Estimates, from a fitted model

# ML-estimated thermal conductivity [W/(m K)]; ML-estimated highest optical mode frequency [meV]
Hf3Sb4Pd3, 2.3, 28.0
TiCrNaS4, 1.2, 50.2
Sc5Gd3O12, 3.6, 85.7
Pb0.7Sr0.3Se (Fm-3m), 0.9, 14.7
Zr5VO3, 7.0, 62.8
SiPdSeS2, 6.0, 73.4
Sr5P3F, 1.3, 38.3
CuSbSCl2 (Cmcm), 1.0, 43.3
Cr2CsO8Y, 2.6, 122
Yb3Fe5O12, 5.2, 87.4
Mg3Ga2Si3O12, 4.0, 127
SbF5, 2.6, 92.4
Tl2AgF3, 0.52, 35.6
Yb3Ga5O12, 5.9, 95.7
Na2CdTe2, 0.77, 22.0
La2Ni12As7, 5.0, 35.1
CoGe2, 33, 33.9
Nd3Cr5O12, 4.5, 87.3
WO2Cl2, 2.5, 126
ZnSnPSb, 3.0, 41.3
CeGeTe3, 0.8, 30.4
As2Pb3S6, 0.69, 45.4
Li2.3As0.6Se0.4, 2.9, 52.2
V3P, 9, 55.6
ZnSiAg9Sb3As2, 7.9, 35.3
NbSi2HO6, 4.0, 239
Tl3AgS2, 0.45, 29.8
Zn3SeS2 (Cc), 8.0, 39.1
AlSFe2, 12, 52.0
Rb2Fe3Se4, 1.6, 35.7
K2Gd2Sb2O7, 1.6, 83.5
Li2BiLuF8, 1.3, 63.6